Estimates from a network trained on simulations for materials that may not exist.

With ML-r2SCAN, we obtain for CuLa8Sn2 (C2/m, no. 12) a Pugh's ratio B/G of 2.42.

Calculations on GeMg2Sn2Sr (P-3m1, no. 164) with ML-r2SCAN yield a ρλ figure of merit along the worst transport axis of 60 ×10⁻¹⁶ Ω m².

With ML-r2SCAN, we obtain for Cu5In3Ni12Sc3Zn7 (Cmmm, no. 65) a volume-normalised absorption cross-section of a small spherical particle in water over 400–700 nm of 19.4 μm²/μm³.

With ML-r2SCAN+rVV10, we obtain for a Zn (0001) coating on α-cristobalite-type SiO2 (101) (remark: this method failed a lab check) a Young contact angle θ_Y of 126 degrees.

With ML-HSE06, we obtain for calcium gallate (Fddd, no. 70) an estimated smallest direct band-gap energy E_g,dir of 4.77 eV.

With ML-r2SCAN, we obtain for AuCTi3 (Imma, no. 74) an opaque-surface solar absorptance α_sol of 48.6 %.

Calculations on face-centered cubic Au (100) on tetragonal PtS (101) with ML-r2SCAN+rVV10 with HSE06 band edges (remark: this method failed a lab check) yield a barrier height Φ_Bp of 0.77 eV.

With ML-r2SCAN, we obtain for Ag2CaGa5 (Immm, no. 71) an elastic constant C13 of 49 GPa.

With ML-r2SCAN+U, we obtain for Sr3VO5 (Pcca) a frequency of the highest phonon mode of 818 cm^-1.

With ML-r2SCAN, we obtain for CrGaS2 (Cm, no. 8) an energy separation to the next valence band of the same spin of 0.389 eV.

With ML-r2SCAN, we obtain for MoN5Zr3 (C2/m, no. 12) a DOS at E_F of 0.162 per eV per atom.

With ML-r2SCAN+rVV10 shifted to the HSE06 gap, we obtain for H8MgNO (C2/c, no. 15) a direct optical absorption onset E_onset at 10 μm⁻¹ of 6.85 eV.

Calculations on AgAl6Pd2 (C2/m, no. 12) with ML-r2SCAN yield a cell volume per atom of 15.7 Å3/atom.

Calculations on glassy Li64Ge6Sb30 (at.%) with ML-r2SCAN+rVV10 (remark: a learned potential made the glass) yield a mean coordination number of 6.9.

With ML-r2SCAN, we obtain for Cu3TeSe4 (I-42m) a mean sound speed of 1.76 km s⁻¹.

With ML-r2SCAN, we obtain for Fe2PV (P4_2/mmc, no. 131) a ferromagnetic stabilization energy relative to the lowest competing magnetic order of 21 meV per magnetic atom.